Properties predicted by machine learning for known or invented materials (not calculations).

ML-r²SCAN predicts that the (102) surface plane of KRh₂B₂ [I4/mmm] has a WF of 3.26 eV.
ML-r2SCAN+rVV10 predicts that HfIn₇PSe₆S₄ [I4̄m2] has a rigidity modulus of 14.9 GPa.